ML estimates for real and hypothetical materials (not simulated directly).

ML-r2SCAN+U predicts that PbTl8Np7F24 (Pm-3m, No. 221) has a largest on-site spin moment (sphere-integrated) of 3.47 Bohr magnetons.

ML-DFT (r2SCAN) predicts that Mn3Ni5Ge2As10 (R3m) has a largest on-site spin moment (sphere-integrated) of 3.38 Bohr magnetons.

ML-r2SCAN+U gives Fe2CrZnGdO7 (Cm, No. 8) a largest on-site spin moment (sphere-integrated) of 6.57 Bohr magnetons.

ML-DFT (r2SCAN) predicts that Mn5As (Cmmm, No. 65) has a largest on-site spin moment (sphere-integrated) of 3.75 Bohr magnetons.

ML-r2SCAN+U predicts that GaMnBaF7 (C2/c, No. 15) has a largest on-site spin moment (sphere-integrated) of 4.28 Bohr magnetons.

ML-DFT (r2SCAN) gives Co3Nb5Mn2Ti30 (P-6m2, No. 187) a largest on-site spin moment (sphere-integrated) of 2.95 Bohr magnetons.

ML-r2SCAN+U predicts that V2P2O7 (C2/m, No. 12) has a largest on-site spin moment (sphere-integrated) of 2.31 Bohr magnetons.

ML-DFT (r2SCAN) gives Zn2FeTa (P4/mmm, No. 123) a largest on-site spin moment (sphere-integrated) of 2.60 Bohr magnetons.

ML-r2SCAN+U gives Bi2FeCrBa3O11 (Pm, No. 6) a largest on-site spin moment (sphere-integrated) of 3.77 Bohr magnetons.

ML-DFT (r2SCAN) predicts that ZnMgCe (P-62m, No. 189) has a largest on-site spin moment (sphere-integrated) of 1.00 Bohr magnetons.

ML-DFT (r2SCAN) predicts that V2CoPd (P4/mmm) has a largest on-site spin moment (sphere-integrated) of 1.27 Bohr magnetons.

ML-DFT (r2SCAN) predicts that CuGeO (Pmn21, No. 31) has a largest on-site spin moment (sphere-integrated) of 0.34 Bohr magnetons.